Calculated results with some random noise added

At the approximate HSE06 level, Ca at a site normally held by Hf paired with the Al_Hf substitutional defect at nearest-neighbour distance in monoclinic HfO2 (remark: the host may rearrange around Al_Hf–Ca_Hf(-1)) shows a transition level for -1/-3 relative to the VBM of 2.53 eV.